Machine-learning estimates, not calculations

1. La(111)/ScPO₄(100) interface: ML-r²SCAN+rVV10 (remark: this method failed a lab check: a work of adhesion's change between two substrates) work of separation 1.19 J/m²
2. cubic YRh₂(111)/rhombohedral MgTiO₃(0001) junction: ML-r²SCAN+rVV10 (remark: this method failed a lab check: work of separation) work of separation 2.53 J/m²
3. cubic Mo(100)/cubic NbRuSb(110) junction: ML-r²SCAN+rVV10 (remark: this method failed a lab check: work of separation) work of separation 3.77 J/m²
4. cubic VH₂(111)/monoclinic HfTe₃(001) junction: ML-r²SCAN+rVV10 work of separation 0.81 J/m²
5. cubic Pt(110)/tetragonal Sr₃Ti₂O₇(001) junction: ML-r²SCAN+rVV10 (remark: this method failed a lab check: work of separation) work of separation 1.9 J/m²
6. cubic LiZnN(110)/cubic Th₃Sb₄(110) junction: ML-r²SCAN+rVV10 work of separation 1.6 J/m²
7. orthorhombic Fe₃Al₂Si₄(010)/monoclinic Cu₂SiS₃(010) junction: ML-r²SCAN+rVV10 (remark: this method failed a lab check: work of separation) work of separation 1.88 J/m²
8. P4/n SrBr2(110) on R-3m KDyS2(0001): ML-r²SCAN+rVV10 work of separation 0.53 J/m²
9. cubic ScPtSb(100)/tetragonal AgLaOS(001) junction: ML-r²SCAN+rVV10 work of separation 1.51 J/m²
10. Pnma NiSi(011) on P-3m1 PtSe2(0001): ML-r²SCAN+rVV10 work of separation 1.01 J/m²
11. cubic Ni(111)/hexagonal AuSn(101̄0) junction: ML-r²SCAN+rVV10 work of separation 2.42 J/m²
12. cubic Al(100)/orthorhombic TlAgTe(100) junction: ML-r²SCAN+rVV10 (remark: this method failed a lab check: work of separation) work of separation 0.87 J/m²
13. cubic CoSi₂(111)/hexagonal AuSn(101̄0) junction: ML-r²SCAN+rVV10 work of separation 1.59 J/m²
14. P63/mmc Zr(10-10) on I-42d CdSiAs2(110): ML-r²SCAN+rVV10 (remark: this method failed a lab check: work of separation) work of separation 2.69 J/m²
15. TiSi₂(010) (Cmcm)/cubic Co(110) junction: ML-r²SCAN+rVV10 work of separation 5.05 J/m²
16. cubic TaC(100)/rhombohedral MoS₂(0001) junction: ML-r²SCAN+rVV10 (remark: this method failed a lab check: work of separation) work of separation 0.73 J/m²
17. cubic NaCl(110)/tetragonal Ba₂ZrO₄(001) junction: ML-r²SCAN+rVV10 work of separation 0.52 J/m²
18. cubic Ti₃AlN(100)/cubic LaTe(100) junction: ML-r²SCAN+rVV10 work of separation 1.26 J/m²
19. hexagonal AgAlO₂(112̄0)/orthorhombic BiVO₄(001) junction: ML-r²SCAN+rVV10 work of separation 1.38 J/m²
20. cubic CoSi(111)/cubic Co₂MnAl(111) junction: ML-r²SCAN+rVV10 work of separation 4.56 J/m²
21. Pd(001)/SnO2-ended BaSnO₃(001) interface: ML-r²SCAN+rVV10 (remark: this method failed a lab check: a work of adhesion's change between two substrates) work of separation 1.88 J/m²
22. Pm-3m HfIr3(111) on P4/nmm PrOCl(001): ML-r²SCAN+rVV10 (remark: this method failed a lab check: work of separation) work of separation 0.79 J/m²
23. cubic V₃Sn(100)/cubic BAs(111)B junction: ML-r²SCAN+rVV10 (remark: this method failed a lab check: work of separation) work of separation 3.05 J/m²
24. tetragonal NbAs(001)/tetragonal Cu₂ZnGeSe₄(001) junction: ML-r²SCAN+rVV10 (remark: this method failed a lab check: work of separation) work of separation 2.25 J/m²
25. cubic La₂Zr₂O₇(110)/orthorhombic CaTiO₃(001) junction: ML-r²SCAN+rVV10 work of separation 1 J/m²
26. Sb(0001)/Ti-ended Ti₂AlN(0001) interface: ML-r²SCAN+rVV10 (remark: this method has passed no lab check, and failed one on pairs that react) work of separation 2.84 J/m²
27. hexagonal Tl(101̄0)/orthorhombic MoP₂(010) junction: ML-r²SCAN+rVV10 work of separation 1.11 J/m²
28. Pt(111)/BaO-ended BaSnO₃(001) interface: ML-r²SCAN+rVV10 (remark: this method failed a lab check: a work of adhesion's change between two substrates) work of separation 0.9 J/m²
29. hexagonal Ti₃AlC₂(0001)/orthorhombic ZrSi(010) junction: ML-r²SCAN+rVV10 work of separation 4.13 J/m²
30. rhombohedral Ti₂O₃(112̄0)/orthorhombic RuB₂(001) junction: ML-r²SCAN+rVV10 work of separation 3.09 J/m²
31. Pnma Nb2C(100) on Fm-3m ZrN(100): ML-r²SCAN+rVV10 work of separation 3.33 J/m²
32. cubic Ir₂P(100)/tetragonal Ca₄As₂O(001) junction: ML-r²SCAN+rVV10 (remark: this method failed a lab check: work of separation) work of separation 2.36 J/m²